Estimated by a model fitted to DFT

At the ML-predicted r2SCAN+rVV10 level, Pt2Si (100) (I4/mmm) deposited on ScAl3 (111) (Pm-3m) shows a W_sep of 3.09 J m⁻².